1. LaCaTi2Ga2 (I4mm, no. 107): ML-r2SCAN bulk modulus 57 GPa